Formula & Space group & System & Functional & Remark & Result \\
\hline
Fe (elemental iron) & Im$\bar{3}$m & dilute solid solution of tin & ML-r2SCAN & - & solution energy E$_{sol}$ (elemental solute reference) 0.87 eV \\
a-Al$_{0.6}$Zr$_{0.4}$O$_{1.7}$/AlGaAs$_{2}$ heterojunction & - & - & ML-r2SCAN with hybrid band edges & a learned potential made the glass; this method failed a lab check & CBO (barrier for electrons) 1.29 eV \\
amorphous Ge–As–Se–S (15 at.% Ge, 6 at.% As, 40 at.% Se and 39 at.% S) & - & - & an ML model of a learned potential & - & ρ 3.21 g/cm³ \\
NbO4 & P4/mcc & (211) surface & ML-r2SCAN+rVV10 & - & surface energy 0.37 J m-2 \\
Hf$_{8}$TiC$_{8}$ & P4$_{2}$/mmc & C–Hf antisite pair, charge: 0 & ML-r2SCAN & - & formation energy of a close antisite pair 13.03 eV \\
amorphous SiTaBO$_{x}$ (Si:Ta:B = 45:31:24) & - & - & ML-r2SCAN with HSE06's shift & a learned potential made the glass; this method failed a lab check & predicted Tauc gap energy E$_{T}$ 5.26 eV \\
amorphous ZnSnHfGaO$_{x}$ (Zn:Sn:Hf:Ga = 36:30:21:13) & - & - & ML-r2SCAN+rVV10 & a learned potential made the glass & elastic modulus 120 GPa \\
Tl(0001) on NaCl(001) (rock salt structure) & - & - & ML-r2SCAN+rVV10 with HSE06 band edges & - & electron Schottky barrier 2.48 eV \\
Hf2ON2 & I4/mmm & Nb on Hf's site & ML-r2SCAN with HSE06 band edges & further charges may be stable & E(0/-) - E$_{VBM}$ 3.03 eV \\
amorphous B68Si24Ta8 oxide & - & - & ML-r2SCAN+rVV10 & a learned potential made the glass & elastic modulus 36.4 GPa \\
Ga2CuMnO5 & Cmc21 & - & ML-r2SCAN+rVV10 & - & Drude plasma frequency 0.94 eV \\
Mn2C & P-31m & Mn migration by the interstitial mechanism, path: the easiest & ML-r2SCAN on a learned potential's paths & - & diffusion energy barrier 0.72 eV \\
amorphous Hf-Ta-O-N (cation ratio Hf:Ta = 77:23, N/(N+O) = 0.5) & - & - & ML-r2SCAN+rVV10 & a learned potential made the glass & ΔE$_{form}$ -2.56 eV atom⁻¹ \\
Ba$_{2}$VO$_{3}$(AsO$_{4}$) & I$\bar{4}$ & - & ML-r2SCAN & - & CBM effective mass 5.9 m0 \\
Hg$_{3}$ZnS$_{4}$ & I$\bar{4}$2m & temperature: 300 & ML-r2SCAN+rVV10 & - & Tr(κ$_{L}$)/3 of the isotopically pure material at room temperature (BTE, r2SCAN functional) 0.53 W/m-K \\
monolayer ZrS$_{2}$ on a PdTe$_{2}$ electrode & - & - & ML-r2SCAN+rVV10 with HSE06 band edges & this method failed a lab check & electron Schottky barrier 0.30 eV \\
Ba$_{2}$InGaAg$_{2}$Se$_{6}$ & P2 & - & ML-r2SCAN+rVV10 & - & formation energy from the elements -1.15 eV atom⁻¹ \\
film of Mo(110) on RuO$_{2}$(110) & - & - & ML-r2SCAN+rVV10 & this method failed a lab check & interfacial work of separation 3.98 J m-2 \\
potassium in hexagonal close-packed cobalt at 750 K & - & - & ML-r2SCAN & - & free energy change per solute atom on segregation from the bulk to grain boundaries -1.73 eV \\
SrCa$_{2}$Pd$_{2}$(110) surface & C2/c & - & ML-r2SCAN & - & surface energy 0.66 J m-2 \\
B6ClCuH4N2S & Ima2 & - & ML-r2SCAN and r2SCAN+rVV10 & - & low-frequency dielectric constant 5.04 \\
monolayer MoSSe (S side down) on NbS2 & - & - & ML-r2SCAN+rVV10 with HSE06 band edges & this method failed a lab check & electron Schottky barrier 1.55 eV \\
AgScPuSe$_{4}$ & Imma & 300 K & ML-r2SCAN+rVV10 & - & lattice contribution to thermal conductivity in the isotopically pure limit 2.08 W/m-K \\
crystalline W3MoN4 on amorphous Al2O3 with 2 O/nm² between them & - & - & ML-r2SCAN & a learned potential made the glass; this method failed a lab check & effective metal work function 4.91 eV \\